Estimated by a model fitted to DFT

crystal	functional	remark	result
P4/nmm PbBrF(001) on F-43m BP(100)	ML-predicted r2SCAN+rVV10	-	ideal work of separation (W_sep) 0.25 J/m^2
Fm-3m Pt(100)/Cc BiScO3(010) interface	ML-predicted r2SCAN+rVV10	this method failed a lab check: work of separation	ideal work of separation (W_sep) 1.78 J/m^2
I4/mmm TiGa3(101) on Fd-3m YNi2(110)	ML-predicted r2SCAN+rVV10	-	ideal work of separation (W_sep) 3.66 J/m^2
P63/mmc VP(10-10)/Fddd Sc2S3(001) interface	ML-predicted r2SCAN+rVV10	this method failed a lab check: work of separation	ideal work of separation (W_sep) 0.57 J/m^2
P63/mcm Y5Ge3(10-10)/P21/m Pt6Si5(001) interface	ML-predicted r2SCAN+rVV10	-	ideal work of separation (W_sep) 3.27 J/m^2
In(101)/Mo2N(001) (anti-anatase structure) interface	ML-predicted r2SCAN+rVV10	this method has passed no lab check, and failed one on pairs that react	separation work 2.07 J/m^2
Pm-3n V3Sn(100) on Fd-3m C(110)	ML-predicted r2SCAN+rVV10	this method failed a lab check: work of separation	ideal work of separation (W_sep) 4.48 J/m^2
Pm-3m CoAl(110)/I4/mcm Co2B(101) interface	ML-predicted r2SCAN+rVV10	-	ideal work of separation (W_sep) 4.42 J/m^2
P63mc MoN(10-10) on P4/nmm NdSF(001)	ML-predicted r2SCAN+rVV10	this method failed a lab check: work of separation	ideal work of separation (W_sep) 1.24 J/m^2
Pmmn TaNi3(100) on P-3m1 TiS2(0001)	ML-predicted r2SCAN+rVV10	this method failed a lab check: work of separation	ideal work of separation (W_sep) 2.12 J/m^2
Fm-3m Co2MnSi(110)/Pm-3m BaSnO3(100) interface	ML-predicted r2SCAN+rVV10	this method failed a lab check: work of separation	ideal work of separation (W_sep) 1.97 J/m^2
Pm-3m Fe4N(111) on I4/mcm Zr2Ni(110)	ML-predicted r2SCAN+rVV10	-	ideal work of separation (W_sep) 4.57 J/m^2
P63/mmc Sc2O2S(0001) on R-3m NaInSe2(01-12)	ML-predicted r2SCAN+rVV10	-	ideal work of separation (W_sep) 0.22 J/m^2
Pm-3m ScRh3(110) on P21/m TaSe3(001)	ML-predicted r2SCAN+rVV10	-	ideal work of separation (W_sep) 2.16 J/m^2
Fm-3m Au(111) on Pnma NiGe(101)	ML-predicted r2SCAN+rVV10	-	ideal work of separation (W_sep) 2.33 J/m^2
Fm-3m Pt(111)/P4/mmm FePd(001) interface	ML-predicted r2SCAN+rVV10	-	ideal work of separation (W_sep) 5.08 J/m^2
Pm-3m KZnF3(110) on P-4m2 AlInAs2(100) [zincblende (110)]	ML-predicted r2SCAN+rVV10	-	ideal work of separation (W_sep) 1.47 J/m^2
La(111) on HfO2(210) (polar orthorhombic hafnia structure)	ML-predicted r2SCAN+rVV10	this method failed a lab check: a work of adhesion's change between two substrates	separation work 1.83 J/m^2
Fe(110)/LiNbO3(11−20) (lithium niobate structure) interface	ML-predicted r2SCAN+rVV10	this method failed a lab check: a work of adhesion's change between two substrates	separation work 1.5 J/m^2
P6/mmm YB2(11-20)/P63/mmc PtSn(10-11) interface	ML-predicted r2SCAN+rVV10	-	ideal work of separation (W_sep) 2.98 J/m^2
P63/mmc Co(10-11)/P63mc MoN(10-11) interface	ML-predicted r2SCAN+rVV10	-	ideal work of separation (W_sep) 3.52 J/m^2
Pm-3m CsCl(100) on P-4m2 InGaAs2(001) [zincblende (100)]	ML-predicted r2SCAN+rVV10	-	ideal work of separation (W_sep) 0.47 J/m^2
Imm2 Cu2GeTe3(101)/P21/m MoTe2(001) interface	ML-predicted r2SCAN+rVV10	-	ideal work of separation (W_sep) 0.46 J/m^2
P42/mnm MgF2(110)/Fm-3m PbSe(110) interface	ML-predicted r2SCAN+rVV10	-	ideal work of separation (W_sep) 0.3 J/m^2
P63/mmc LiO(11-20)/R-3m CaCN2(01-12) interface	ML-predicted r2SCAN+rVV10	-	ideal work of separation (W_sep) 1.34 J/m^2
P63/mmc WB2(0001) on Pm-3m YbIn(100)	ML-predicted r2SCAN+rVV10	-	ideal work of separation (W_sep) 3.32 J/m^2
Fm-3m KH(100) on P-4m2 AlInP2(001) [zincblende (100)]	ML-predicted r2SCAN+rVV10	-	ideal work of separation (W_sep) 0.86 J/m^2
R-3 Mo3Te4(01-12) on I4/mcm Mo5Ge3(110)	ML-predicted r2SCAN+rVV10	-	ideal work of separation (W_sep) 1.65 J/m^2
Pm-3m VIr3(100)/P63/mmc LaSeF(10-14) interface	ML-predicted r2SCAN+rVV10	this method failed a lab check: work of separation	ideal work of separation (W_sep) 2.13 J/m^2
P-3m1 La2O3(0001)/P63/mmc InGaO3(0001) interface	ML-predicted r2SCAN+rVV10	-	ideal work of separation (W_sep) 1.2 J/m^2
Fd-3m NdPt2(100)/Pm-3m SrTiO3(100) interface	ML-predicted r2SCAN+rVV10	this method failed a lab check: work of separation	ideal work of separation (W_sep) 2.71 J/m^2
Fd-3m LuIr2(100)/F-43m BN(100) interface	ML-predicted r2SCAN+rVV10	this method failed a lab check: work of separation	ideal work of separation (W_sep) 3.72 J/m^2